# Learned estimates of DFT results for known or invented materials

| crystal | symmetry | case | theory | remark | result |
|---|---|---|---|---|---|
| amorphous Al85B15 oxynitride with 24% N | - | - | ML-r²SCAN+rVV10 | a learned potential made the glass | dens. 2.98 g/cm³ |
| Be1 In2 N4 Si1 | I4̄ | - | ML-DFT (r2SCAN) | - | G 96 GPa |
| amorphous Si75Y20Pd5 oxide | - | - | ML-r²SCAN with HSE06's shift | a learned potential made the glass; this method failed a lab check | predicted E_Tauc 5.22 eV |
| HfTi5In6 | Immm | - | ML-DFT (r2SCAN) | - | ħω_p 2.86 eV |
| Li1 Na2 O4 P1 | Pmmn | - | ML-hybrid DFT (HSE06) | - | predicted band gap 6.66 eV |
| Ir5 N5 O2 | Cm | - | ML-DFT (r2SCAN) | - | predicted band gap 0.00 eV |
| Cs3 Fe1 Mo2 O24 Se6 | P3̄ | - | ML-r²SCAN+U | - | G 17.4 GPa |
| (302̄) Li4 Pa1 Se4 surface | C2/m | - | ML-DFT (r2SCAN) | - | surface energy 0.37 J/m^2 |
| Ge4SeS3 | P-1 | Cr on Ge's site | ML-DD-RSH-CAM | further charges may be stable | transition level ε(-/0) measured from the VBM 1.11 eV |
| I-42d CuAlS2(110) on I4/mcm KN3(112) | - | - | ML-r²SCAN+rVV10 with HSE06 band edges | - | E_v(CuAlS₂) - E_v(KN₃) 1.79 eV |
| Ba1 P1 | P6̄2m | at T = 300 K | ML-r²SCAN+rVV10 | - | κ_L (isotopically pure) 2.97 W/m-K |
| Bi1 Cs2 Sb1 | P2₁/c | neutral V(Cs) center, Cs-rich | ML-DFT (r2SCAN) | - | defect formation energy 1.77 eV |
| Ag(111)–ML α-In₂Se₃ (octahedral In down) interface | - | - | ML-r²SCAN+rVV10 with HSE06 band edges | this method failed a lab check | Schottky barrier to the conduction band -0.55 eV |
| YPd7Sn2 | I4/mmm | - | ML-DFT (r2SCAN) | - | predicted band gap 0.00 eV |
| Ga2 In1 La1 | P4/mmm | - | ML-DFT (r2SCAN) | - | bulk modulus K 59 GPa |
| Al2 Mg2 O5 | Cmcm | - | ML-DFT (r2SCAN) | - | static k value 9.7 |
| Ir(001) on TiSi-ended Ti5Si3(0001) (Mn5Si3 structure) | - | - | ML-r²SCAN+rVV10 | this method failed a lab check | work of separation 5.55 J/m^2 |
| interface of CaSnO₃ with YSc₀.₂₅In₀.₇₅O₃, coherently strained to (001)-oriented La₀.₅Y₀.₅AlO₃ | - | - | an ML model of a dielectric-dependent hybrid + spin-orbit coupling | this method failed a lab check | E_v(CaSnO₃) - E_v(YSc₀.₂₅In₀.₇₅O₃) -0.98 eV |
| amorphous 61.3Bi₂O₃·38.7WO₃ | - | - | ML-r²SCAN with HSE06's shift | a learned potential made the glass; this method failed a lab check | predicted E_Tauc 3.42 eV |
| cubic CdSe(100) covered by tetragonal Nd₂O₂Te(102) | - | - | ML-r²SCAN+rVV10 with HSE06 band edges | 4f levels left out | E_v(Nd₂O₂Te) - E_v(CdSe) 0.69 eV |
| (203̄) Ba1 Bi3 surface | C2/m | - | ML-DFT (r2SCAN) | - | H adsorption energy (r2SCAN) 0.31 eV |
| amorphous Zr67B23Ti10 | - | - | ML-DFT (r2SCAN) | a learned potential made the glass | formation energy per atom -0.12 eV/atom |
| amorphous 42.6In₂O₃-45ZnO-12.4Al₂O₃ (mol%) | - | - | ML-r²SCAN+rVV10 | a learned potential made the glass | dens. 6.02 g/cm³ |
| amorphous 61.9SrO-36.5TiO₂-1.5Ga₂O₃ (mol%) | - | - | ML-r²SCAN+rVV10 | a learned potential made the glass | dens. 4.24 g/cm³ |